Surrogate-model predictions

cubic Co₂MnGa(110) with a hexagonal Ru(0001) overlayer
functional: estimated r2SCAN+rVV10
W_sep: 4.9 J/m²

cubic BaF₂(111) with a cubic HfN(100) overlayer
functional: estimated r2SCAN+rVV10
remark: this method failed a lab check: work of separation
W_sep: 1 J/m²

scheelite-type ZrGeO₄(001) with a hexagonal LaZn₅(112̄1) overlayer
functional: estimated r2SCAN+rVV10
remark: this method failed a lab check: work of separation
W_sep: 1.5 J/m²

cubic Lu₂O₃(110) with an antiperovskite Sr₃BiN(110) overlayer
functional: estimated r2SCAN+rVV10
W_sep: 1.2 J/m²

orthorhombic Pd₃Te₂(021) with an orthorhombic YSi(010) overlayer
functional: estimated r2SCAN+rVV10
W_sep: 2.7 J/m²

I4/mmm In(001) on Pna21 ZnGeN2(010)
functional: estimated r2SCAN+rVV10
remark: this method failed a lab check: work of separation
W_sep: 1.5 J/m²

4H SiC(101̄0) with an orthorhombic TiSi(110) overlayer
functional: estimated r2SCAN+rVV10
remark: this method failed a lab check: work of separation
W_sep: 2.7 J/m²

tetragonal BaTiO₃(100) with a CsCl-type ThTe(111) overlayer
functional: estimated r2SCAN+rVV10
remark: this method failed a lab check: work of separation
W_sep: 2.7 J/m²

P63/mcm Nb5N6(10-12) on P4/mbm Hf3Si2(110)
functional: estimated r2SCAN+rVV10
W_sep: 3.9 J/m²

I4/mmm Hf3Te2(001) on I4/mmm TiH2(101)
functional: estimated r2SCAN+rVV10
W_sep: 0.5 J/m²

Pnma Ru2Si(010) on Pa-3 SrN2O6(110)
functional: estimated r2SCAN+rVV10
remark: this method failed a lab check: work of separation
W_sep: 0.9 J/m²

hexagonal NdGa₂(101̄2) with a hexagonal Zr(0001) overlayer
functional: estimated r2SCAN+rVV10
W_sep: 2.8 J/m²

trigonal Tm₂O₂S(0001) with a cubic BaF₂(111) overlayer
functional: estimated r2SCAN+rVV10
W_sep: 0.6 J/m²

cubic KBr(100) with a tetragonal PdS(100) overlayer
functional: estimated r2SCAN+rVV10
W_sep: 0.4 J/m²

tetragonal NbAs(001) with a cubic TiN(100) overlayer
functional: estimated r2SCAN+rVV10
W_sep: 2.9 J/m²

R-3m Bi3Se4(0001) on Im-3m Ta(110)
functional: estimated r2SCAN+rVV10
W_sep: 3.4 J/m²

Mg(0001) in contact with RuB₂(210)
functional: estimated r2SCAN+rVV10
remark: this method has passed no lab check, and failed one on pairs that react
W_sep: 2.5 J/m²

C15 YRh₂(110) with a cubic MgAu(110) overlayer
functional: estimated r2SCAN+rVV10
W_sep: 2.7 J/m²

Pd(001) on PtSi(111) (MnP structure)
functional: estimated r2SCAN+rVV10
remark: this method has passed no lab check, and failed one on pairs that react
W_sep: 3.7 J/m²

F-43m GaAs(110) on Fm-3m Li2Te(111)
functional: estimated r2SCAN+rVV10
W_sep: 0.4 J/m²

CsCl-type NdCd(111) with a hexagonal NbN(101̄0) overlayer
functional: estimated r2SCAN+rVV10
W_sep: 2.1 J/m²

wurtzite-derived Zn₂PN₃(100) with a tetragonal CuAl₂(110) overlayer
functional: estimated r2SCAN+rVV10
remark: this method failed a lab check: work of separation
W_sep: 1.6 J/m²

chalcopyrite AgGaTe₂(110) with a hexagonal LaCu₂(101̄0) overlayer
functional: estimated r2SCAN+rVV10
remark: this method failed a lab check: work of separation
W_sep: 1.6 J/m²

cubic Fe(100) with an orthorhombic PtGe₂(101) overlayer
functional: estimated r2SCAN+rVV10
W_sep: 3.5 J/m²